Estimates, from a fitted model

Columns: ML-estimated band gap [electron-volts]; ML-estimated highest optical mode frequency [cm⁻¹]
Ba2ZrAg2Se5 | 1.3 217
Li2In2SnSe6 | 2.1 344
Zr0.98Hf0.02O2 | 5.3 745
RbGaSe2 | 2.7 273
Si3N3.88Bi0.12 | 4.6 1090
Y0.5Zr0.5O1.893 | 4.8 780
Na3Mn(BO2)5 | 3.8 1413
BaLaBO4 | 5.9 1248
Cu1.59Zn0.33O0.99N0.09 | 2.1 707
CsSn0.2Ge0.8Br3 | 2.3 208
CoAs0.97P0.03S | 0.56 407
BaAu2Se0.08S1.92 | 2.4 352
ZnB0.1Sb1.9S6 | 2.0 498
Cs2Sb4S7 | 2.0 339
Lu2ZrS5 | 1.5 380
Ru0.9Ir0.1O2 | 0.56 737
cubic CsSn0.71Ge0.29Br3 (Pm-3m) | 1.9 137
Y3Mg0.5SiSe4.97S2.03 | 2.2 485
trigonal Tb0.6Ce1.4SO2 (P-3m1) | 2.3 434
Pb0.05Ag0.95O2 | 1.1 707
IrAs2O7 | 1.5 917
PrHo3O6 | 5.0 618
Ni0.1Mg0.9WO4 | 3.7 926
YSn3As3 | 0.31 204
Li4.66Fe0.34TeO6 | 2.9 708
Al2Mo(PbO2)6 | 3.0 918
Tb4Ti(SO)4 | 1.0 591
K5Zn2I4Br5 | 4.7 215
Cs3Bi0.5Sb1.5Br9 | 2.4 209
monoclinic NaSr3Sn2O6 (C2/c) | 3.0 602
Te0.08Zr0.92Cd3Se2Cl6 | 2.8 306
Ba0.5Ca0.5O | 5.0 344